Estimates, from a fitted model

Columns: ML-estimated θ_D [K]; ML-estimated enthalpy of formation [eV/atom]
V2.91Ta2Si1.09: 399 -0.38
As0.4P0.6: 266 -0.03
Re2SrO8: 226 -2.0
Ta6Mo6C: 358 -0.25
Cu2NiP2: 336 -0.25
MgWSi: 360 -0.16
Os0.94Ru0.06AsS: 432 -0.44
Sn2SC: 222 -0.03
Sn2PtGa: 236 -0.44
Sr7Cu44Si23: 378 -0.22
ZrGeRh: 360 -1.0
Yb3Al: 154 -0.25
Cu3NiBr2Cl6: 175 -0.76
MnNi0.1Cu0.9Sb: 266 -0.15
Ni2YSe5: 269 -0.8
I4/mmm CaMn2Sn2: 253 -0.31